CuV3O(AsO4)3 (space group P21) by ML-r2SCAN+U shifted to the HSE06 gap → direct absorption onset at α = 1 μm⁻¹ 2.9 eV
cubic Y3Bi9Te4O27 (space group Pa-3) by ML-r2SCAN shifted to the HSE06 gap → direct absorption onset at α = 1 μm⁻¹ 3.0 eV
monoclinic C11H11Bi3O3 (space group P21) by ML-r2SCAN+rVV10 shifted to the HSE06 gap → direct absorption onset at α = 1 μm⁻¹ 3.1 eV
monoclinic Sc3Al3Tl3AgO14 (space group P21/c) by ML-r2SCAN shifted to the HSE06 gap → direct absorption onset at α = 1 μm⁻¹ 2.9 eV
monoclinic BaYb(CN2)I2 (space group Cm) by ML-r2SCAN shifted to the HSE06 gap → direct absorption onset at α = 1 μm⁻¹ 3.1 eV
monoclinic C13H12N4O2 (space group P21/m) by ML-r2SCAN+rVV10 shifted to the HSE06 gap → direct absorption onset at α = 1 μm⁻¹ 2.9 eV
cubic K2PbMgO4 (potassium lead magnesium oxide) (space group Fm-3m) by ML-r2SCAN+U shifted to the HSE06 gap → direct absorption onset at α = 1 μm⁻¹ 2.9 eV
triclinic C5H9NO6P2S (space group P-1) by ML-r2SCAN+rVV10 shifted to the HSE06 gap → direct absorption onset at α = 1 μm⁻¹ 4.8 eV
hexagonal Cu3Sc2GaO6 (copper scandium gallium oxide) (space group P63/mcm) by ML-r2SCAN shifted to the HSE06 gap → direct absorption onset at α = 1 μm⁻¹ 3.7 eV
monoclinic Pb(VO)2(AsO4)2 (space group P21/c) by ML-r2SCAN+U shifted to the HSE06 gap → direct absorption onset at α = 1 μm⁻¹ 3.8 eV
monoclinic Mg3AsPN2 (space group C2/c) by ML-r2SCAN shifted to the HSE06 gap → direct absorption onset at α = 1 μm⁻¹ 2.1 eV
orthorhombic Ca2YScO5 (calcium yttrium scandium oxide) (space group Cmc21) by ML-r2SCAN+rVV10 shifted to the HSE06 gap → direct absorption onset at α = 1 μm⁻¹ 5.4 eV
orthorhombic BaAu2PbTe4 (barium gold lead telluride) (space group I222) by ML-r2SCAN+rVV10 shifted to the HSE06 gap → direct absorption onset at α = 1 μm⁻¹ 1.1 eV
hexagonal Sr2ZnMnAs2 (strontium zinc manganese arsenide) (space group P-6m2) by ML-r2SCAN shifted to the HSE06 gap → direct absorption onset at α = 1 μm⁻¹ 1.3 eV
monoclinic BaSr(CN2)Cl2 (space group Cm) by ML-r2SCAN shifted to the HSE06 gap → direct absorption onset at α = 1 μm⁻¹ 5.8 eV
orthorhombic K3ClO5 (space group I222) by ML-r2SCAN shifted to the HSE06 gap → direct absorption onset at α = 1 μm⁻¹ 5.8 eV